Surrogate-model predictions

Fd-3m Si(100) grown on P-3m1 SrMg2As2(0001)
functional: ML-estimated r²SCAN+rVV10
work of separation: 1.06 J/m²

R-3m PdCoO2(0001) grown on C2/c LaNbO4(110)
functional: ML-estimated r²SCAN+rVV10
remark: this method failed a lab check: work of separation
work of separation: 1.53 J/m²

P4/mmm TiAl(110) on Ama2 Sr2SnS4(010)
functional: ML-estimated r²SCAN+rVV10
remark: this method failed a lab check: work of separation
work of separation: 1.62 J/m²

I222 Ag2BaSnSe4(010) grown on P63/mmc BaAgSb(0001)
functional: ML-estimated r²SCAN+rVV10
work of separation: 0.61 J/m²

Pm-3m AuZn(111) grown on Fm-3m Co2FeAl(110)
functional: ML-estimated r²SCAN+rVV10
work of separation: 2.82 J/m²

P6/mmm HfB2(0001) grown on I41/amd SrCu2O2(100)
functional: ML-estimated r²SCAN+rVV10
remark: this method failed a lab check: work of separation
work of separation: 2.76 J/m²

Fm-3m Co2MnGe(110) grown on Pm-3m ScAl3(111)
functional: ML-estimated r²SCAN+rVV10
work of separation: 3.47 J/m²

Fm-3m CdF2(111) on P-3m1 Ba5Nb4O15(0001)
functional: ML-estimated r²SCAN+rVV10
work of separation: 0.56 J/m²

I41/amd Sn(100) grown on R-3m Bi2Te2Se(0001)
functional: ML-estimated r²SCAN+rVV10
remark: this method failed a lab check: work of separation
work of separation: 0.36 J/m²

Fm-3m CoSi2(110) grown on F-43m GaN(110)
functional: ML-estimated r²SCAN+rVV10
remark: this method failed a lab check: work of separation
work of separation: 2.22 J/m²

AgMg(110)/K2NiF4-type Sr2TiO4(001) interface
functional: ML-estimated r²SCAN+rVV10
remark: this method failed a lab check: a work of adhesion's change between two substrates
work of separation: 0.95 J/m²

I4/mmm In(001) grown on Ibam SiSe2(010)
functional: ML-estimated r²SCAN+rVV10
remark: this method failed a lab check: work of separation
work of separation: 0.25 J/m²

Im-3m W(110) grown on P-3m1 SnSe2(0001)
functional: ML-estimated r²SCAN+rVV10
remark: this method failed a lab check: work of separation
work of separation: 3.11 J/m²

P4/nmm TaMoN(001) grown on P63mc CdS(10-10)
functional: ML-estimated r²SCAN+rVV10
remark: this method failed a lab check: work of separation
work of separation: 0.89 J/m²

AgMg(110)/CuAl2-type Ta2Si(101) interface
functional: ML-estimated r²SCAN+rVV10
remark: this method has passed no lab check, and failed one on pairs that react
work of separation: 2.35 J/m²

Fd-3m SrPd2(100) grown on Fm-3m Rh(100)
functional: ML-estimated r²SCAN+rVV10
work of separation: 3.49 J/m²

P-6m2 WC(10-11) on Pnma YCuS2(001)
functional: ML-estimated r²SCAN+rVV10
remark: this method failed a lab check: work of separation
work of separation: 1.43 J/m²

Fm-3m Pt(100) grown on Pmmn TaNi3(010)
functional: ML-estimated r²SCAN+rVV10
work of separation: 5.28 J/m²

P63/mmc Pt2B(0001) grown on Pbcn CaNb2O6(100)
functional: ML-estimated r²SCAN+rVV10
remark: this method failed a lab check: work of separation
work of separation: 0.76 J/m²

Pmmn Cu3Sn(100) grown on I-42d CuGaS2(101)
functional: ML-estimated r²SCAN+rVV10
remark: this method failed a lab check: work of separation
work of separation: 0.89 J/m²

C2/m NbSb2(001) on Pnma BaI2(101)
functional: ML-estimated r²SCAN+rVV10
remark: this method failed a lab check: work of separation
work of separation: 0.75 J/m²

Im-3m Ta(110) on Pm-3m Cu3Au(100)
functional: ML-estimated r²SCAN+rVV10
work of separation: 4.53 J/m²

Fd-3m YRh2(111) on Fm-3m LiBr(100)
functional: ML-estimated r²SCAN+rVV10
remark: this method failed a lab check: work of separation
work of separation: 0.85 J/m²

Fm-3m ZrC(100) grown on Pnnm Pd2B(110)
functional: ML-estimated r²SCAN+rVV10
work of separation: 2.06 J/m²